Estimates, from a fitted model

Columns: ML-estimated lattice constant a [Å]; ML-estimated melting temperature T_m [kelvins]; ML-estimated volume per atom [Å³]; ML-estimated shear modulus [GPa]
YbSi0.1B1.9Ir3 (space group P6/mmm) is 6.227 2230 12.97 110
Rb(AuSb)2 (space group I4/mmm, #139) is 4.894 932 27.1 16
Dy2HoIO4 (space group P4/mmm) is 4.180 2283 17.42 39